# Values estimated by a neural network for real and hypothetical materials (not first-principles results)

We ran ML-r2SCAN on YF$_3$ [P6$_3$cm, #185] and found that its hole mass (in the ab plane) is 7 m_e.

We ran ML-r2SCAN on Ac3AuSnTe7 [P63] and found that its largest longitudinal e is 0.7 C/m².

We ran ML-r²SCAN+rVV10 on amorphous Si71Hf16Ag13 oxide (remark: a learned potential made the glass) and found that its mean coordination of the cations is 4.4.

We ran ML-r2SCAN on PdCu$_2$Ga$_3$ [Pmc2$_1$, #26] and found that its spin polarisation at Fermi level is 1 %.